Pm-3m FeCo(110) on F-43m GaAs(110) was studied in ML-r2SCAN+rVV10, where its minimum distance across the interface d_min equals 2.37 Å. Within ML-r²SCAN, MgScZr2N in P4/mmm is found to have a minimum reflectance of the dip of 44.4 %. YSe in Pnma was studied in ML-r²SCAN, where its longitudinal speed of sound equals 4.81 km s⁻¹. Within ML-r2SCAN+U shifted to the HSE06 gap, PbVF5 in I4/m is found to have a c-axis refractive index at 589 nm of 1.69. Within ML-r²SCAN, Sr3In8Zn3 in Immm is found to have a plasmonic FOM (−Re ε/Im ε) at 633 nm of 0.33. Sc2Zr8O19 in P-4m2 was studied in ML-r²SCAN, where its band-gap shift per unit pressure equals -7 meV/GPa. YMnSi in P4/nmm was studied in ML-r²SCAN, where its frequency of the highest phonon mode equals 330 cm⁻¹. Sr2IrPt3Al4 in P-4m2 was studied in ML-r²SCAN, where its formation enthalpy with spin-orbit coupling equals -1.01 eV/atom.